Every entry in this file is a machine-learned estimate of what the listed functional would return, not a calculated or measured result. Some random noise has been added.

The ML-estimated HSE result for the binding energy (positive if they attract) (between neutral defects) of the (Ti_i–Pd_Ge) defect complex in diamond-cubic germanium (Fd-3m, #227) is 1.9 eV.
The ML-estimated HSE value of the association energy (neutral pair from neutral constituents, energy released on pairing) for the Mg$_{Si}$-C$_{Si}$ complex in zincblende Si$_{0.5}$Ge$_{0.5}$ (atomically ordered alloy) is about 0.12 eV.
System: interstitial Al next to interstitial Ti in diamond cubic Si (Fd-3m); functional: ML-estimated HSE; binding energy Eb (positive = bound) for neutral defects: about 1.3 eV.
In ML-estimated HSE, the interstitial binding energy (relative to the existing neutral cluster and a distant neutral interstitial, positive if bound) associated with the Co_i defect held at the vacancy-centred In2V cluster in diamond cubic Si (Fd-3m) is 2.07 eV.
We consider the (Scᵢ + Li_Si) complex in zinc-blende Si₀.₅Ge₀.₅ (F-43m, #216, an ordered alloy), for which the ML-estimated HSE E_b for neutral pair from neutral constituents (> 0 is attractive) is 2.8 eV.
Turning to a complex of substitutional Cu and substitutional Mg (CuSi–MgSi) in silicon (Si), the ML-estimated HSE E_bind (neutral pair from neutral constituents, positive if bound) amounts to 1.44 eV.
The ML-estimated HSE number for the E_b (neutral defects, positive if bound) of silver on the silicon site neighboring the sulfur interstitial in zinc-blende Si0.5Ge0.5 (ordered alloy phase) is 0.9 eV.
With exchange and correlation described by ML-estimated HSE, the Eb (neutral pair from neutral constituents, > 0 is attractive) for a molybdenum–indium defect pair (Mo_{Si}–In_{Si}) in silicon is 0.47 eV.
Our ML-estimated HSE estimate of the trapping energy (energy released when the neutral cluster binds one more neutral interstitial) for the vacancy-dopant cluster Zn2V in diamond cubic Si (Fd-3m) with the Ta_i defect attached is 2.8 eV.
ML-estimated HSE trap binding energy (last interstitial only, all species neutral, positive if trapped) for an extra Hf atom between lattice sites attached to the vacancy-dopant cluster CV in α-Ge: 5.15 eV.
Within the ML-estimated HSE approximation, the pair binding energy for neutral defects (isolated defects minus complex) for the Al-Na pair (Al_Ge–Na_Ge) in diamond-cubic germanium (Fd-3m) takes the value about 0.7 eV.
If ML-estimated HSE is used for the Ta_i defect held at the TeV cluster in diamond cubic elemental silicon, the resulting incremental binding energy (separate cluster and interstitial minus the combined complex, all neutral) is about 2.91 eV.
If you need the total cluster binding energy for a dopant-vacancy complex of composition Se2Be2V in α-Ge (remark: all defects neutral), ML-estimated HSE gives about 6.0 eV.
Note that the ML-estimated HSE pair binding energy (positive = bound) for neutral pair from neutral constituents for the V_Si–Hf_Si complex in diamond cubic Si is 3.0 eV.
ML-estimated HSE puts the pairing energy (isolated defects minus complex) for neutral defects for interstitial Ta next to interstitial Ta in diamond-cubic Ge (Fd-3m) at about 1.9 eV.
For reference, the ML-estimated HSE association energy (neutral pair from neutral constituents, positive = bound) for sodium in an interstitial position next to substitutional iron (Naᵢ–Fe_Ge) in diamond-cubic germanium is about 1.3 eV.
Result for a bromine substitutional complexed with an arsenic substitutional (BrGe–AsGe) in diamond-cubic Ge, ML-estimated HSE level, complex binding energy (neutral defects, energy cost of separating the pair): 1.1 eV.
The ML-estimated HSE prediction for the E_b for neutral pair from neutral constituents (isolated defects minus complex) of a nearest-neighbor Al(i)–Cr(Si) pair in diamond cubic silicon is 3.95 eV.
